Within ML-r2SCAN, magnesium tantalate (P321) is found to have a strongest infrared line's intensity of 1897 km/mol.

Ag₂GaBiO₄ (Cc) was studied in ML-r2SCAN, where its strongest infrared line's intensity equals 887 km/mol.

Within ML-r²SCAN+rVV10 and r²SCAN, CdHg₂O₂N₂H₆I₂ (P1̄) is found to have a strongest infrared line's intensity of 1175 km/mol.

Within ML-r2SCAN, Zn₂Ti₃O₈ (C2/m) is found to have a strongest infrared line's intensity of 3702 km/mol.